Ga₁₀Zn₇Al₄Ta₃ (space group P-6m2, hexagonal) was studied in ML-PBEsol, where its bulk modulus B equals 105 GPa.

Within ML-r2SCAN, Hf3PSe33S32 (space group Imm2) is found to have a bulk modulus B of 10 GPa.

Within ML-r2SCAN+U, Ni₃Fe₂B₃S₅O₂₄ (space group R-3, rhombohedral) is found to have a bulk modulus B of 100 GPa.

Within ML-r2SCAN+rVV10, Nb₁₁Fe₃Te₄MoS₆ (space group I4mm, tetragonal) is found to have a bulk modulus B of 78 GPa.

PtSn₅Fe₂Nb₄O₄ (space group P3m1, trigonal) was studied in ML-r2SCAN, where its bulk modulus B equals 125 GPa.

Within ML-r2SCAN, Al₃ZnNb₂ (space group P6₃/mmc, hexagonal) is found to have a bulk modulus B of 154 GPa.

Zr₂Yb₂O₇ (space group Fd-3m, cubic) was studied in ML-r2SCAN, where its bulk modulus B equals 182 GPa.

Ti₄SC₄ (space group I4/mmm, tetragonal) was studied in ML-r2SCAN, where its bulk modulus B equals 216 GPa.

Within ML-r2SCAN, BaSrC3 (space group P21/m) is found to have a bulk modulus B of 52 GPa.

Within ML-r2SCAN+rVV10, CuLaBaTe₂S (space group Cmcm, orthorhombic) is found to have a bulk modulus B of 47 GPa.

Zn₃Be₂Sc₁₀S₅ (space group P-6m2, hexagonal) was studied in ML-r2SCAN+rVV10, where its bulk modulus B equals 88 GPa.

Within ML-r2SCAN, Zr₄Au₃K₅O₁₂ (space group C2/m, monoclinic) is found to have a bulk modulus B of 90 GPa.

Hf2Ti2CoNiN6 (space group I4mm) was studied in ML-r2SCAN, where its bulk modulus B equals 242 GPa.

Within ML-r2SCAN+rVV10, Tl₂Ni (space group I4/mcm, tetragonal) is found to have a bulk modulus B of 72 GPa.

Within ML-r2SCAN, SnPdLa (space group P-62m, hexagonal) is found to have a bulk modulus B of 88 GPa.

Pt₂Zn₆Ho₄Sm₃Ba₃ (space group P-3m1, trigonal) was studied in ML-r2SCAN, where its bulk modulus B equals 43 GPa.

GaIrCa₂ (space group R3m, rhombohedral) was studied in ML-r2SCAN+rVV10, where its bulk modulus B equals 36 GPa.

AgLi₃Sb₄Te₄ (space group P2₁, monoclinic) was studied in ML-r2SCAN+rVV10, where its bulk modulus B equals 29 GPa.

Within ML-r2SCAN+rVV10, Ir₃Sn₃ScCa (space group P-43m, cubic) is found to have a bulk modulus B of 131 GPa.

Ag₂Li₂SeS (space group I-4, tetragonal) was studied in ML-r2SCAN+rVV10, where its bulk modulus B equals 51 GPa.

Within ML-r2SCAN, La5ZnIn4GaIr (space group Fm-3m) is found to have a bulk modulus B of 58 GPa.

PtAg₃Al₅La₂ (space group C2/c, monoclinic) was studied in ML-r2SCAN, where its bulk modulus B equals 93 GPa.

Ba5La2AmTa2O13 (space group P-3m1) was studied in ML-r2SCAN, where its bulk modulus B equals 113 GPa.

Pd₁₉Ni₆Cu₂La₁₅ (space group Pca2₁, orthorhombic) was studied in ML-r2SCAN, where its bulk modulus B equals 87 GPa.